Estimated by a model fitted to DFT

Calculations on As on Sn's site next to interstitial Ni in rutile SnO2 (P42/mnm) with surrogate HSE (remark: shallow levels aren't counted) yield a (+3/+2) thermodynamic transition level above the valence band edge of 1.49 eV.

Calculations on a Na-on-Si substitution complexed with a Zr-on-Si substitution (Na(Si)–Zr(Si)) in β-silicon nitride with ML-predicted HSE yield a binding energy of the complex (positive if bound) for (Na(Si)–Zr(Si))[−2] from Na(Si)[−2] + Zr(Si)[0] of 0.42 eV.

Calculations on interstitial Mn diffusion in aluminum nitride (P6_3mc, #186) (wurtzite, +2 charge state) with ML-r²SCAN yield a migration barrier of 1.82 eV.

With ML-predicted r²SCAN, we obtain for interstitial In diffusion in gallium(III) oxide (C2/m, #12) (β-phase, +1 charge state) a migration barrier of 0.93 eV.